Estimated by a model fitted to DFT

3C-SiC, S on C's site next to S on C's site | ML-predicted HSE06 (remark: shallow levels aren't counted) | ε(+4/+3) above the valence band maximum 1.68 eV
monoclinic ZrO2, 1NN complex of the Al_Zr substitutional defect with a vacancy left by a missing Zr atom | surrogate HSE06 (remark: shallow levels aren't counted) | thermodynamic charge transition level (-1/-3) from the valence band 2.06 eV
monoclinic Ga2O3, Ga vacancy and one K atom in place of a host Ga atom side by side | estimated HSE06 (remark: shallow levels aren't counted) | 0/-1 ionization level above the VBM 1.71 eV
monoclinic HfO2 (P21/c), nitrogen atom at an interstitial site next to a nitrogen atom at an interstitial site | estimated HSE06 (remark: shallow levels aren't counted) | +4/+2 ionization level above the VBM 1.18 eV
wurtzite GaN (P63mc), Y_Ga-V_Ga pair | estimated HSE06 (remark: shallow levels aren't counted) | transition level above valence band (-2/-3) 2.21 eV
rutile SnO2 (P42/mnm), complex of As replacing a Sn atom and a vacancy on the Sn site | ML-predicted HSE06 (remark: shallow levels aren't counted) | energy of the -2/-3 transition above the valence band top 2.25 eV
α-Al2O3 (R-3c), nearest-neighbour configuration of the Cl-on-O substitution and one Sn atom in place of a host Al atom | ML-HSE06 (remark: shallow levels aren't counted) | thermodynamic 0/-2 level above the valence band 7.75 eV
cubic Y2O3 (Ia-3), Zn_Y-V_Y complex | ML-HSE06 (remark: shallow levels aren't counted) | -2/-3 ionization level above the VBM 2.22 eV
low quartz (silica), Cu interstitial adjacent to the vanadium interstitial | ML-HSE06 (remark: shallow levels aren't counted) | ε(+2/+1) − E_v 3.61 eV
silicon, complex of Mn at an interstitial site and C at a site normally held by Si at nearest-neighbour separation | estimated HSE06 (remark: shallow levels aren't counted) | thermodynamic +2/+1 level above the valence band 0.25 eV
bixbyite In2O3, substitutional K on the In sublattice paired with Re replacing an In atom | surrogate HSE06 (remark: shallow levels aren't counted) | (+1/0) level measured from the valence band maximum 2.49 eV